According to ML-r²SCAN, tetragonal NpZr₂C₂N (space group P4/nmm) has a plasma frequency of 3.05 eV.
At the ML-r²SCAN level, a (100)-oriented surface of cubic Mo₃Al₂S (space group P4₁32) shows a work function of 4.25 eV.
At the ML-r²SCAN level, a (112)-oriented surface of tetragonal EuAg₂Ge₂ (space group I4/mmm) shows a work function of 4.14 eV.
At the ML-r²SCAN level, HfMg14Ti3Zn42Bi4 (space group P4mm) shows a shear modulus of 31.3 GPa.
At the ML model of a dielectric-dependent hybrid + SOC level, a β-Al₀.₂₅In₀.₂₅Ga₁.₅O₃/β-Al₀.₇₅Ga₁.₂₅O₃ heterostructure, coherently strained to (001)-oriented β-Al₁.₂₅Ga₀.₇₅O₃ (remark: this method failed a lab check) shows a hole barrier from the first layer into the second of 0.13 eV.
According to ML-r2SCAN+rVV10, Immm Sr2PdO3(001) on P63mc AlN(10-10) (remark: this method failed a lab check) has a work of separation of 1.51 J/m².
At the ML-r²SCAN level, rhombohedral PdSb₈As₄Te₈ (space group R3̄m) shows a predicted band gap of 0.00 eV.
At the ML-HSE06, on the structure from r2SCAN+U level, LaCr2O6 (space group P21) shows an electronic permittivity of 4.94.
At the ML-r²SCAN level, La2FeAuC (space group P3m1) shows a plasma frequency of 2.27 eV.
According to ML-r²SCAN, Ti4NbCo5Ge5 (space group R3m) has a bulk modulus of 175 GPa.
According to ML-r²SCAN, a (202̄3)-oriented surface of hexagonal ordered HfTe₀.₅Se₀.₅ (space group P6̄m2) has a surface energy of 1.30 J/m².
According to ML-r²SCAN, ScSnSe3 (space group R-3) has a static permittivity of 19.8.